At the ML-RPBE level, the (001) facet of InTiNd (P4/nmm, No. 129) shows an OH adsorption energy (RPBE) of -1.34 eV.
According to ML-r²SCAN, Na16PtRu47 (I4/mmm, No. 139) has an enthalpy of formation of 0.15 eV/atom.
At the ML-r²SCAN level, Rh3YGe2 (P6mm, No. 183) shows a modulus of elasticity in shear of 87 GPa.
At the ML-r²SCAN+rVV10 level, 41.1ZrO2-37.9SiO2-15.8TiO2-5.3Al2O3 glass (mol%) (remark: a learned potential made the glass) shows a mass per unit volume of 3.80 g cm⁻³.
According to ML-r²SCAN+rVV10, 62.1ZnO-23.4Al2O3-14.5In2O3 glass (mol%) (remark: a learned potential made the glass) has a formation energy per atom of -2.21 eV/atom.
According to ML-r²SCAN+rVV10, AuSiN (P6mm, No. 183) (remark: without LO-TO splitting) has a highest-frequency Γ mode without LO–TO splitting of 1056 1/cm.
At the ML-r²SCAN+rVV10 with HSE06 band edges level, Fm-3m Co2MnSn(100) on Ia-3 In2O3(100) (remark: this method failed a lab check) shows an n-type barrier height of -0.27 eV.
According to ML-r²SCAN, Zn3Pd3Mg (R-3m, No. 166) has an enthalpy of formation of -0.53 eV/atom.
At the ML-HSE06 + SOC level, the Ge0.28125Si0.71875/Ge0.5Si0.5 interface, strained to GaAs (001) (remark: this method failed a lab check) shows a conduction-band edge of Si0.5Ge0.5 above that of Si0.71875Ge0.28125 of 0.21 eV.
At the ML-DD-RSH-CAM level, the point defect Ga_Sc in ordered Sc0.125Ga0.875N (Cm, No. 8) (remark: further charges may be stable) shows a (+/0) defect level above the top of the valence band of 0.23 eV.
At the ML-r²SCAN+U level, SrCu2(PO4)2 (P-1) (remark: without LO-TO splitting) shows a highest-frequency Γ mode without LO–TO splitting of 1137 1/cm.
According to ML-r²SCAN+D4, Sn3As8 (I2_13, No. 199) has a predicted band gap E_g of 0.80 eV.